Machine-learning estimates, not calculations

[estimated HSE] diamond-cubic germanium (Fd-3m, No. 227), complex formed by a substitutional zinc dopant and the chlorine interstitial: Eb (EF = Ev + Eg/2, energy cost of separating the pair) = 1.03 eV